Surrogate-model predictions

Compound	Symmetry	System	Theory	Remark	Result
tetragonal Y2Zr2O5Se2	No. 139	Zr-site Pd (Pd_Zr)	ML-r²SCAN with HSE06 band edges	further charges may be stable	charge-state transition level (0/-) referenced to the VBM 0.52 eV
hexagonal SbPoCl	No. 186	-	ML-r²SCAN+rVV10	-	average electron effective mass 0.163 m0
monoclinic Fe4Al3Si(5 1 -1) surface	No. 12	-	ML-DFT-r2SCAN	-	E_surf 1.71 J/m^2
rhombohedral SrMgSn2O6	No. 148	neutral O vacancy defect (Vac_O), at the O-rich extreme	ML-DFT-r2SCAN	-	defect formation enthalpy ΔH_f 4.50 eV
monoclinic ZrSiNi11Ge4	No. 5	-	ML-DFT-r2SCAN	-	G 64 GPa
trigonal Tl3Sr2CoF9	No. 164	-	ML-r²SCAN+U	-	hole effective mass 23.6 m0
orthorhombic Fr2Sr2HfSi2O8F2	No. 42	-	ML-r²SCAN+rVV10	-	formation enthalpy -3.31 eV per atom
tetragonal PbTiO3(100)/ε-GaSe(0001) stack	-	-	ML-r²SCAN+rVV10 with HSE06 band edges	-	barrier height for holes going from PbTiO3 to GaSe -0.40 eV
triclinic InCoC2S2N2	No. 1	-	ML-DFT-HSE06	-	high-frequency relative permittivity 4.45
orthorhombic Cs3TlSb2	No. 39	temperature: 300	ML-r²SCAN+rVV10	-	average lattice thermal conductivity κ_L at 300 K without isotope scattering (Boltzmann transport equation, r2SCAN) 0.288 W m⁻¹ K⁻¹
LaSn3 on AlN(10-10)	-	-	ML-DFT-r2SCAN	-	interfacial energy γ 1.34 J/m^2
triclinic Li9Tb4Ag3Te9Se3	No. 2	-	ML-DFT-HSE06	4f levels left out	predicted band gap 2.02 eV
tetragonal Hg2InCa2(2 0 1) surface	No. 127	-	ML-DFT-r2SCAN	-	workfunction 3.28 eV
OsRu3	Fm-3m	-	ML-DFT-r2SCAN	-	direction-averaged coefficient of linear thermal expansion (CLTE) at 300 K 6.6 ×10⁻⁶ K⁻¹
orthorhombic B2O3	No. 36	B/O site exchange, charge: 0	ML-DFT-r2SCAN	-	energy required to interchange two atoms on nearby lattice sites 9.31 eV
tetragonal GdY2O4Cl(0 0 1) surface	No. 123	from the bulk band edges	ML-DFT-r2SCAN	-	ionization energy 7.14 eV